Learned estimates of DFT results (not simulated directly)

ML-r2SCAN+rVV10 run on Fm-3m SrO(100)/F-43m DyNiSb(110) stack (remark: this method failed a lab check) finished: work of interfacial separation = 0.93 J m-2
ML-r2SCAN run on Rh5(VO4)4 (P-1), (100) surface finished: surface energy = 1.14 J m-2
ML-RPBE run on Y2Cu2Bi (P4/mbm, No. 127), (210) surface finished: ΔE_H (RPBE) = -0.64 eV
ML-HSE06 run on Ag2SnGeS4 (Pmn21, No. 31), Zn(Sn) (remark: further charges may be stable) finished: ε(+/0) − E_v = 0.08 eV
ML-r2SCAN run on La5Y2Ru3 (I213, No. 199) finished: plasma frequency = 1.64 eV
ML-r2SCAN run on Sr2V3O9 (Cc, No. 9), (20-1) surface, from the bulk band edges finished: E_vac − E_VBM = 5.75 eV
ML-HSE06+SOC run on Al0.6875Ga0.3125P/Al0.3125Ga0.6875P on Al0.5Ga0.5P(110) (remark: this method failed a lab check) finished: barrier height for electrons going from Al0.6875Ga0.3125P to Al0.3125Ga0.6875P = 0.23 eV
ML-r2SCAN+rVV10 run on Ca7Y6O21 (R-3), (0001) surface finished: surface energy = 0.91 J m-2